compound & space group & system & theory & remark & result \\
\hline
cubic Rh(110) contact to rhombohedral Ba$_{3}$As$_{2}$O$_{8}$(0001) & - & - & ML-r2SCAN+rVV10 with HSE06 band edges & this method failed a lab check & electron Schottky barrier 2.19 eV \\
Ru-Zn compound Ru$_{7}$Zn$_{3}$ & P6$_{3}$mc & vacancy-mediated Ru self-diffusion, path: the easiest & ML-r2SCAN on a learned potential's paths & - & activation barrier for hopping 1.79 eV \\
melt-quenched amorphous Si-Al-O-N (cation ratio Si:Al = 61:39, N/(N+O) = 0.8) & - & - & ML-r2SCAN with HSE06's shift & a learned potential made the glass; this method failed a lab check & estimated Tauc gap 4.66 eV \\
Cs$_{18}$La$_{9}$Np$_{3}$S$_{26}$Te$_{4}$ & P-1 & - & ML-HSE & - & estimated VBM–CBM gap 1.29 eV \\
Fd-3m ZnGa2O4(111) on Fm-3m CaF2(111), fit 3 & - & - & ML-r2SCAN+rVV10 & this method failed a lab check & work of separation 1.08 J/m2 \\
AlBCrTe$_{6}$ & P-3m1 & - & ML-r2SCAN+rVV10 & - & rigidity modulus 12.5 GPa \\
calcium metatantalate & P-31m & (10-10) surface & ML-r²SCAN & - & E$_{vac}$ − E$_{VBM}$ 7.45 eV \\
ordered Ti$_{2.5}$Hf$_{0.5}$Sb & I4/mcm & (001) surface & ML-RPBE & - & E$_{ad}$ of N using RPBE -3.03 eV \\
(0001)-oriented SmFe₄B surface & No. 191 & - & ML-r²SCAN & - & work function Φ 3.43 eV \\
B$_{3}$LiN$_{6}$Sr$_{4}$ & Im-3m & (111) surface, from the bulk band edges & ML-r²SCAN & - & E$_{vac}$ − E$_{VBM}$ 3.14 eV \\
barium tungstate & I4$_{1}$/a & $\mathrm{N_{O}}$ & ML-HSE & further charges may be stable & (0/1-) defect level above the top of the valence band 2.67 eV \\
gallium oxybromide & Pmmn & - & ML-r2SCAN and r2SCAN+rVV10 & - & static relative permittivity 8.2 \\
TiTaF$_{7}$ (titanium tantalum fluoride) & C222$_{1}$ & - & ML-r2SCAN+U and PBEsol+U & - & electronic contribution to the dielectric constant 2.86 \\
Cl$_{2}$F$_{4}$PtRb$_{2}$ & I4/mmm & (001) surface, from the bulk band edges & ML-r²SCAN & - & E$_{vac}$ − E$_{VBM}$ 6.37 eV \\
ML MoSi$_{2}$N$_{4}$/Al(111) interface & - & - & ML-r2SCAN+rVV10 with HSE06 band edges & this method failed a lab check & electron Schottky barrier 0.24 eV \\
CuInSnTb$_{2}$Zr & P-62m & - & ML-r²SCAN & - & electrical resistivity at 300 K 72 uOhm cm \\
Ru & P63/mmc & dilute Ga solute & ML-r²SCAN & - & solution energy E$_{sol}$ (elemental solute reference) -0.06 eV \\
melt-quenched amorphous Al-O-N (N/(N+O) = 0.17) & - & - & an ML model of a learned potential & - & mass per unit volume 2.98 g/cm³ \\
Gd$_{3}$AuO$_{6}$ (gadolinium gold oxide) & P2/m & (110) surface, from the bulk band edges & ML-r²SCAN & - & E$_{vac}$ − E$_{VBM}$ 5.74 eV \\
C$_{4}$Mn$_{3}$Sb$_{3}$ & R-3c & - & ML-GGA-PBEsol & - & estimated VBM–CBM gap 0.00 eV \\
Y$_{27}$GaB$_{53}$ (yttrium gallium boride) & P-6m2 & - & ML-r²SCAN & - & estimated VBM–CBM gap 0.00 eV \\
melt-quenched amorphous TaBiTiO$_{x}$ (Ta:Bi:Ti = 51:31:18) & - & - & ML-r2SCAN+rVV10 & a learned potential made the glass & per-atom formation energy -2.67 eV atom⁻¹ \\
Sr-Ni compound Sr$_{3}$Ni & Cmcm & - & ML-PBEsol + spin-orbit coupling & - & electrical resistivity at 300 K 40.5 uOhm cm \\
sodium lanthanum sulfide & R-3m & - & ML-r²SCAN & without LO-TO splitting & highest optical phonon frequency at Γ 257 cm-1 \\